Estimated by a model fitted to DFT

When the Cl-Re pair (Cl_N–Re_Ga) in wurtzite gallium mononitride is calculated with surrogate hybrid DFT (HSE06), the binding energy (positive if they attract) (Cl_N(+2) + Re_Ga(0) → Cl_N–Re_Ga(+2)) is 0.49 eV.
We ran ML-predicted hybrid DFT (HSE06) on the W-vacancy pair (W_Ga–V_Ga) in β-gallium sesquioxide [C2/m] and found that its binding energy (positive if they attract) (W_Ga(+3) + v_Ga(-1) → W_Ga–v_Ga(+2)) is 2 eV.
We ran ML-predicted hybrid DFT (HSE06) on the Ga-Cl pair (Ga_Al–Cl_i) in rhombohedral lanthanum aluminium oxide [R-3c] and found that its binding energy (positive if they attract) (Ga_Al(0) + Cl_i(+2) → Ga_Al–Cl_i(+2)) is 0.24 eV.
We ran estimated hybrid DFT (HSE06) on the Mg-Te pair (Mg_Hf–Te_O) in hafnium zirconate (HfZrO4) [Pc] (ordered alloy) and found that its binding energy (positive if they attract) (Mg_Hf(-2) + Te_O(+4) → Mg_Hf–Te_O(+2)) is 3.24 eV.
We ran surrogate hybrid DFT (HSE06) on the vacancy-N pair (V_S–N_i) in molybdenite (moly disulfide) [P63/mmc] and found that its binding energy (positive if they attract) (Fermi level at the valence band's top) is 1.78 eV.
We ran ML-estimated hybrid DFT (HSE06) on P on Zn's site next to Sr on Ga's site in InGaZnO4 [P2/m] (an ordered alloy) and found that its binding energy (positive if they attract) (P_Zn(+3) + Sr_Ga(-1) → P_Zn–Sr_Ga(+2)) is 1.26 eV.
When Cl on O's site next to Fe on Ti's site in tetragonal SrTiO3 [I4/mcm] is calculated with ML-estimated hybrid DFT (HSE06), the binding energy (positive if they attract) (between neutral defects) is 2.73 eV.
We ran estimated hybrid DFT (HSE06) on the As-K pair (As_Si–K_i) in α-quartz silicon(IV) oxide [P3221] and found that its binding energy (positive if they attract) (Fermi level at mid-gap) is 0.72 eV.